Neural-network predictions for possibly hypothetical materials.

Compound	Symmetry	System	Theory	Remark	Result
tetragonal Ga2SbSe4	P4/nnc	N_{Se} center, optimal growth conditions for forming the defect	ML-r2SCAN+rVV10 with HSE06 band edges	further charges may be stable	formation energy with Fermi level in mid gap 1.91 eV
tetragonal LaSc3Ir4	P4/mmm	-	ML-r2SCAN meta-GGA	-	formation energy -0.90 eV per atom
orthorhombic Sr2SnN	Cmcm	-	ML-r2SCAN meta-GGA	-	phonon-limited resistivity at 300 K 70 μΩ cm
hexagonal La4Pr2C3Cl6	P-6m2	-	ML-r2SCAN+rVV10	-	electron effective mass 0.69 electron masses
tetragonal Ba4Li4B4Se9O3	I4_1/a	-	ML-r2SCAN meta-GGA	-	static dielectric constant 9.9
Cd2GaSbS2	Cmc21	(100) surface	ML-r2SCAN+rVV10	-	ionization energy 5.37 eV
Ga(010)/Al-ended 211 MAX-type Ti2AlC(0001)	-	-	ML-r2SCAN+rVV10	this method failed a lab check	work of separation 2.06 J/m²
VSe2/Sb2Te3 monolayer junction	-	-	ML-r2SCAN+rVV10	-	unrelaxed work of separation 0.29 J/m²
cubic V (vanadium metal)	Im-3m	isolated Ag solute atom	ML-r2SCAN meta-GGA	-	heat of solution from its element 0.99 eV
orthorhombic ZrAs2O6	Fdd2	-	ML-r2SCANh	-	predicted band gap 5.35 eV
film of cubic SrMnO3(110) on tetragonal BaWO4(001)	-	-	ML-r2SCAN+rVV10 with HSE06 band edges	-	valence offset (film less substrate) 1.06 eV
BaY2O4	Fd-3m	-	ML-HSE06 hybrid DFT	-	electronic permittivity 3.44